Estimated by a model fitted to DFT

Compound; Space group; Case; Theory; Remark; E(-/0) - E_VBM [eV]
monoclinic hafnium dioxide; P21/c, no. 14; Al-Cu pair (Al_{Hf}–Cu_{Hf}); estimated HSE06; shallow levels aren't counted; 1.08